Surrogate-model predictions

crystal & space group & case & method & remark & result \\
\hline
HfZrO4 & Pc & As on Hf's site next to Mn on Hf's site, an ordered alloy & ML-estimated HSE06 & shallow levels aren't counted & +3/+2 ionization level above the VBM 0.54 eV \\
monoclinic HfO2 & - & nearest-neighbor pair of Ba on the Hf site and B on the Hf site & ML-predicted HSE06 & - & binding energy with pair and constituents neutral 2.32 eV \\
silicon & - & single Mg atom replacing Si paired with the H_i defect at nearest-neighbour distance & surrogate HSE06 & shallow levels aren't counted & +1/0 level, VBM-referenced 0.18 eV \\
wurtzite BeO & - & N on the O sublattice paired with one H atom in an interstitial position at nearest-neighbour distance & estimated HSE06 & shallow levels aren't counted & transition level above valence band (+1/0) 0.56 eV \\
hexagonal GaN & - & nearest-neighbor pair of a Cu atom occupying a Ga site and Al substituting for Ga & ML-HSE06 & shallow levels aren't counted & transition level above valence band (-1/-2) 1.75 eV \\
zinc-blende GaAs & - & vacancy of As next to interstitial F & estimated HSE06 & shallow levels aren't counted & position of the 0/-2 level above the VBM 1.17 eV \\
β-Ga2O3 & - & nearest-neighbour configuration of one Sc atom in place of a host Ga atom and a single C atom replacing O & ML-HSE06 & shallow levels aren't counted & (-1/-2) level measured from the valence band maximum 3.91 eV \\
α-quartz SiO2 & - & interstitial Na beside a Li interstitial & surrogate HSE06 & - & binding energy in the neutral charge state 3.48 eV \\
3C-SiC & - & substitutional In on the C site with the O_C substitutional defect as its nearest neighbour & ML-predicted HSE06 & - & fixed-charge binding energy (q = +3) 0.03 eV \\
SiGe, ordered as zinc blende (the real alloy is random) & - & substitutional Be on the Si site with one P atom in place of a host Si atom as its nearest neighbour & ML-estimated HSE06 & - & binding energy at E_F = mid-gap 0.58 eV \\
rutile GeO2 & P42/mnm & Li on Ge's site next to Zr on Ge's site & estimated HSE06 & shallow levels aren't counted & energy of the -1/-2 transition above the valence band top 1.51 eV \\
monoclinic ZrO2 & - & Ta on Zr's site next to W on Zr's site & ML-estimated HSE06 & - & binding energy (positive if they attract) (Ta_Zr(+1) + W_Zr(+2) → Ta_Zr–W_Zr(+3)) -0.18 eV \\
Y3Al5O12 & - & interstitial Sn atom [0], garnet & surrogate r2SCAN & - & rate-limiting migration barrier 0.73 eV \\
α-Al2O3 & - & F on O's site next to interstitial Fe & ML-HSE06 & - & binding energy of the pair in charge state +2 -0.33 eV \\
bixbyite In2O3 & - & extra, interstitial Be atom next to a N atom at an interstitial site & estimated HSE06 & - & binding energy (positive if they attract) (Be_i(+2) + N_i(+1) → Be_i–N_i(+3)) -0.29 eV \\
Si2N2O & Cmc21 & Se_N substitution paired with a H_i interstitial & ML-predicted HSE06 & shallow levels aren't counted & ε(+2/0) referenced to the valence band edge 2.6 eV \\
C & Fd-3m & Pd in interstitial configuration in charge state +1, diamond-cubic & ML-estimated r2SCAN & - & migration barrier 2.14 eV \\
h-BN & P63/mmc & one Zr atom in place of a host B atom and C substituting for B on neighbouring sites & ML-predicted HSE06 & - & energy lowering upon pairing, C_B(0) + Zr_B(-1) → C_B–Zr_B(-1) 1.15 eV \\
2H-WS2 & P63/mmc & Sc_W-Se_S complex & surrogate HSE06 & - & binding energy for E_F pinned at the conduction band's bottom -0.03 eV \\
rhombohedral LaAlO3 & - & diffusing In interstitials in the +1 charge state & ML-predicted r2SCAN & - & energy barrier for diffusion (excluding formation) 1.09 eV \\
B1 MgO & - & I_O-Sr_Mg complex & ML-HSE06 & shallow levels aren't counted & +1/-1 thermodynamic level below the CBM 0.44 eV \\
InGaZnO4 & P2/m & first-neighbour pair formed by B on the Zn sublattice and a single Ta atom replacing In, an ordered alloy & surrogate HSE06 & - & energy lowering upon pairing, B_Zn(+1) + Ta_In(+2) → B_Zn–Ta_In(+3) -0.3 eV \\
2H-MoS2 & P63/mmc & complex of Al at a site normally held by Mo and Y substituting for Mo at nearest-neighbour separation & estimated HSE06 & - & complex binding energy with E_F at the valence band's top 0.45 eV \\
GaSb & F-43m & Zr hopping via vacancies, zinc-blende, on Ga's site, paired with a vacancy of Ga, charge 0 & ML-r2SCAN & - & rate-limiting migration barrier 1.88 eV \\